Estimated by a model fitted to DFT

With ML-predicted HSE06, we obtain for the +2 state of the N_Si-V_Si pair in SiC (3C) a long-range migration barrier of 7.58 eV.

With estimated HSE06, we obtain for Se on the O site paired with a O vacancy [+2] in Sc2O3 (bixbyite) a migration barrier of 2.17 eV.